| crystal | symmetry | system | method | remark | defect formation energy with EF halfway between the VBM and CBM [eV] |
|---|---|---|---|---|---|
| Zn3Mo2O9 | P2_1/m | Al_Zn, growth conditions most conducive to defect formation | ML-r2SCAN with HSE06 band edges | further charges may be stable | 0.1 |
| Sr2GaAlS5 | Cmc2_1 | Ga_Al, growth conditions most conducive to defect formation | ML-r2SCAN+rVV10 with HSE06 band edges | further charges may be stable | 0.2 |
| copper germanium sulphide | Cc | N_S, growth conditions most conducive to defect formation | ML-r2SCAN with HSE06 band edges | further charges may be stable | 1.9 |
| SrRh2Ge2O7F2 | P-1 | Ge vacancy, in the growth that favours it most | ML-r2SCAN with HSE06 band edges | further charges may be stable | 3.6 |